Surrogate-model predictions for materials that may not exist (not first-principles results)

- RbAg3S2 (space group C2/m): ML-r2SCAN with spin–orbit coupling spin-splitting parameter α of the conduction band 0.0000 eV Å
- orthorhombic Ag2ZnGeTe4 (space group P2_12_12_1, #19): ML-r2SCAN+rVV10 and r2SCAN maximum IR mode intensity 163 km/mol
- triclinic RaCu(PO4)F (space group P-1, #2): ML-r2SCAN+U shifted to the HSE06 gap static refractive index n(0) 1.69
- Rh5Sb5O17F3 (space group P1): ML-HSE06+D3 V/N 11.8 Å³ per atom
- Al2Mo2O9 (space group R-3c): ML-DFT (r2SCAN) magnetization 0.005 T
- cubic BaS(100) on an orthorhombic Ca2Sn(100) substrate: ML-r2SCAN+rVV10 with HSE06 band edges conduction-band offset (BaS minus Ca2Sn) -0.53 eV
- orthorhombic Sr6PbAg5 (space group Immm, #71): ML-DFT (r2SCAN) real part of the dielectric function at 633 nm -2.4
- rhombohedral KYMgSeS2 (space group R3m, #160): ML-r2SCAN+rVV10 and r2SCAN polaronic electron mass 1.02 mₑ
- hexagonal La6AuTe2 (space group P-62m, #189): ML-r2SCAN+rVV10 min. plasma freq. 1.53 eV
- monoclinic Ca2Al2SiO7 (space group P2_1, #4): ML-DFT (r2SCAN) mean longitudinal optical phonon energy 56.9 meV
- tetragonal Mg3Pd4Ru (space group I4/mcm, #140): ML-DFT (r2SCAN) interband ε2 at 3 eV 11.1
- rhombohedral NiGeO3 (space group R-3, #148): ML-r2SCAN+U in-plane (ab) electron effective mass 0.34 mₑ